Calculated results with some random noise added

| formula | space group | system | method | remark | result |
|---|---|---|---|---|---|
| 3C-carborundum | - | defect pair of substitutional O on the C site and substitutional N on the C site | approximate DFT-HSE06 | - | association energy (N_C⁺ + O_C²⁺ -> (N_C–O_C)³⁺, positive means attraction) -1.03 eV |
| monoclinic hafnium dioxide | P2_1/c | defect pair of the O vacancy and substitutional C on the O site | approximate DFT-HSE06 | - | association energy (C_O²⁻ + V_O⁰ -> (C_O–V_O)²⁻, positive means attraction) 0.13 eV |
| wurtzite GaN | P63mc | Si on Ga's site next to interstitial N | approximate DFT-HSE06 | - | association energy (Fermi level at the valence band maximum, positive means attraction) -1.12 eV |
| beta-gallia | C2/m | defect pair of substitutional Li on the Ga site and substitutional Li on the Ga site | approximate DFT-HSE06 | the host may rearrange around Li_Ga–Li_Ga(+1) | association energy (Li_Ga⁰ + Li_Ga⁺ -> (Li_Ga–Li_Ga)⁺, positive means attraction) 2.06 eV |